Values estimated by a neural network (not calculations).

With ML-RPBE, we obtain for the (1 0 0) facet of Ge₃Pd₁₂TaV₂ in P2₁/m a RPBE adsorption energy of C of 2.83 eV.
With ML-r2SCAN+rVV10, we obtain for glassy (In₂O₃)₀.₂₆₆(HfO₂)₀.₄₄₃(TeO₂)₀.₂₉₁ (remark: a learned potential made the glass) a formation energy of -2.41 eV/atom.
Calculations on B₆SSe₂Si₂ in Pmc2₁ with ML-hybrid DFT (HSE06) yield a clamped-ion dielectric permittivity ε(∞) of 7.12.
Calculations on tetragonal BaTe₃ (101) covered by high-temperature BaSiO₃ (001) with ML-r2SCAN+rVV10 (remark: this method failed a lab check) yield an ideal work of separation of 0.49 J/m^2.